According to ML-r²SCAN, In1 La15 O72 Si24(101) surface [P1] has a surface energy γ of 0.94 J/m^2.
At the ML-r²SCAN level, Br1 N1 Zn2 [Pnma] shows an isotopically pure average lattice thermal conductivity at 300 K (r2SCAN, BTE) of 1.61 W/m·K.
According to ML-r²SCAN, Ge1 Ir1 La5 O12 [C2/m] has a hole mass of 10.0 m_0.
According to ML-r²SCAN, amorphous Co<sub>73</sub>P<sub>20</sub>Zr<sub>7</sub> (remark: a learned potential made the glass; the modulus is about 15% above a fully relaxed glass's) has an E-modulus of 163 GPa.
At the ML-r²SCAN level, BaMg<sub>2</sub>NiH<sub>8</sub> (barium magnesium nickel hydride) [P-3m1] shows an estimated bandgap energy of 0.36 eV.
According to ML-r2SCAN+rVV10, Cs1 Cu1 N1 Te1(010) surface [P2<sub>1</sub>/c] has an ionization energy of 3.24 eV.
At the ML-r2SCAN+rVV10 level, amorphous Mg73C21Nb6 at 2.176 g/cm³ (remark: a learned potential made the glass) shows an E-modulus of 62 GPa.
According to ML-r²SCAN, Ba<sub>3</sub>Fe/amorphous ZrO<sub>2</sub> (remark: a learned potential made the glass; this method failed a lab check) has an effective gate work function φ<sub>m</sub>,eff of 3.55 eV.
According to ML-r2SCAN+rVV10, TlNb12As4S12 [Cm] has a modulus of rigidity of 43.0 GPa.
At the ML-r²SCAN level, TiAgZn<sub>2</sub> intermetallic [Fm-3m] shows a modulus of rigidity of 41.0 GPa.
At the ML-r2SCAN with HSE06 band edges level, the Al interstitial in CuAuIn<sub>2</sub>S<sub>4</sub> (copper gold indium sulfide) [Fmm2] (at the defect's most favorable μ limit) (remark: further charges may be stable) shows a defect formation energy at mid-gap of 2.86 eV.
At the ML-r2SCAN with hybrid band edges level, Ge with an amorphous Zr<sub>0.8</sub>Ga<sub>0.2</sub>O<sub>1.63</sub>N<sub>0.18</sub> overlayer (remark: a learned potential made the glass; this method failed a lab check) shows a conduction band offset (Zr<sub>0.8</sub>Ga<sub>0.2</sub>O<sub>1.63</sub>N<sub>0.18</sub> minus Ge) of 1.87 eV.